Surrogate-model predictions

## alpha-quartz SiO2 [P3221], Mg substituting for Si complexed with Lu substituting for Si
surrogate HSE06 results
remark: shallow levels aren't counted
transition level above valence band (-2/-3): 4.91 eV

## ZnO [P63mc], Mo migration by the interstitial mechanism, wurtzite, charge +6
surrogate HSE06 results
migration barrier: 1.88 eV

## monoclinic HfO2, N in an interstitial position complexed with Co in an interstitial position
ML-HSE06 results
binding energy (positive if they attract) (Co_i(-1) + N_i(-3) → Co_i–N_i(-4)): 0.11 eV

## beta-Ga2O3, Zn substituting for Ga complexed with K substituting for Ga
surrogate HSE06 results
binding energy (positive if they attract) (K_Ga(+1) + Zn_Ga(0) → K_Ga–Zn_Ga(+1)): 0.87 eV